# Surrogate-model predictions for known or invented materials

1. Al16Zn13In3Ga3Au12 [P4/mbm]: ML-r2SCAN meta-GGA plasma frequency ωp 5.04 eV
2. NiSi₂(111)/1L PdSe₂: ML-r2SCAN+rVV10 with HSE06 band edges (remark: this method failed a lab check) n-type SBH 0.98 eV
3. HgTlPO₄ [P2₁, No. 4]: ML-r2SCAN meta-GGA (remark: without LO-TO splitting) highest phonon wavenumber at q = 0 (without LO–TO splitting) 1098 cm^-1
4. Sn in Ag at 650 K: ML-r2SCAN meta-GGA Gibbs energy of GB segregation -0.14 eV
5. LaPd₅–β-Ga₂O₃(010) interface: ML-r2SCAN with HSE06 band edges (remark: this method failed a lab check) n-type SBH 0.56 eV
6. K₂Ba₉GeH₁₈C₁₉O₁₉ [Cm, No. 8]: ML-HSE06 hybrid DFT predicted energy gap 4.94 eV
7. amorphous Si68Y18Sr14 oxynitride with 35% N: an ML model of a learned potential mass per unit volume 3.45 g/cc
8. Ge2Bi17Te2O36 [P1]: ML-r2SCAN meta-GGA electronic part of the relative permittivity (εel) 5.70
9. ZnSn₃S₄ [P6₃/mmc, No. 194]: ML-HSEsol predicted energy gap 0.64 eV
10. Li2NiSn(PO4)2 [P21/m]: ML-r2SCAN+U ΔEf -2.24 eV per atom
11. ZrSiNiO₅ [I4₁/a, No. 88]: ML-r2SCAN+U predicted energy gap 3.56 eV
12. C₃H₃CsN₂O₃S [P2₁/c, No. 14]: ML-r2SCAN+rVV10 effective mass of holes 16.3 m_0
13. Al₄Rh₇V₅ [R3m, No. 160]: ML-r2SCAN meta-GGA plasma frequency ωp 1.51 eV
14. Mn₃Se₄ [P6₃/m, No. 176]: ML-r2SCAN meta-GGA predicted energy gap 0.00 eV
15. ScYK₂O₄ [R-3m, No. 166]: ML-r2SCAN meta-GGA electronic part of the relative permittivity (εel) 3.53
16. Cr₂BMoAsPt (011) surface [Pmma, No. 51]: ML-r2SCAN meta-GGA surface energy σ 1.78 J/m²
17. Co–InAlP₂(110) interface: ML-r2SCAN meta-GGA interface energy 1.48 J/m²
18. Hg₄Sn₂Co₅Fe₁₁Th₂ [I-4m2, No. 119]: ML-r2SCAN meta-GGA rigidity modulus 36.2 GPa
19. ZrAs₄Zn [F-43m, No. 216]: ML-r2SCAN meta-GGA room-temperature resistivity 69 uOhm cm
20. Ta₆Sb₄O₇ [P4/mmm, No. 123]: ML-r2SCAN meta-GGA bulk elastic modulus 147 GPa
21. K₂HgO₂(001) contacted by Bi₂Ir₂O₇(110): ML-r2SCAN+rVV10 with HSE06 band edges (remark: this method failed a lab check) n-type SBH 1.18 eV
22. Nb₃Zr₈Pu₁₂N₂₆ [P6₃mc, No. 186]: ML-r2SCAN meta-GGA plasma frequency ωp 0.71 eV
23. Zr₅SbP₂ (101) surface [I4/mcm, No. 140]: ML-r2SCAN meta-GGA work function φ 3.58 eV
24. AlTa₂ (111) surface [I4/mcm, No. 140]: ML-r2SCAN meta-GGA work function φ 4.19 eV